Estimated by a model fitted to DFT

Q: What does estimated r2SCAN+rVV10 give for Fm-3m VN(100) on P6/mmm LaGa2(10-12)?
A: The work of separation (WoS) is 1.47 J/m².

Q: What does estimated r2SCAN+rVV10 give for Fm-3m LiI(111) on R-3m KSmS2(0001)?
A: The work of separation (WoS) is 0.67 J/m².

Q: What does estimated r2SCAN+rVV10 give for ZrSi(001) [Cmcm] grown on SrCaSn(100) [Pnma] (remark: this method failed a lab check: work of separation)?
A: The work of separation (WoS) is 1.09 J/m².

Task: estimate the estimated r2SCAN+rVV10 result for Ir(111) [Fm$\bar{3}$m] grown on Nb$_{3}$Se$_{4}$(10$\bar{1}$0) [P6$_{3}$/m].
Answer: work of separation (WoS) 2.34 J/m²

Task: estimate the estimated r2SCAN+rVV10 result for I4/mcm W5Si3(110) on F-43m CdS(110) (remark: this method failed a lab check: work of separation).
Answer: work of separation (WoS) 2.03 J/m²

Task: estimate the estimated r2SCAN+rVV10 result for Pt$_{6}$Si$_{5}$(001) [P2$_{1}$/m] grown on Hf$_{2}$Ge(211) [I4/mcm].
Answer: work of separation (WoS) 3.52 J/m²

Task: estimate the estimated r2SCAN+rVV10 result for Co$_{2}$FeAl(111) [Fm$\bar{3}$m] grown on RbHoSe$_{2}$(0001) [R$\bar{3}$m] (remark: this method failed a lab check: work of separation).
Answer: work of separation (WoS) 0.39 J/m²

Q: What does estimated r2SCAN+rVV10 give for Pt(111) [Fm$\bar{3}$m] grown on MgCl$_{2}$(0001) [P$\bar{3}$m1] (remark: this method failed a lab check: work of separation)?
A: The work of separation (WoS) is 0.37 J/m².